formula; symmetry; theory; hole mass [m0]
MnPTe3; R-3; ML-r2SCAN+rVV10; 1.02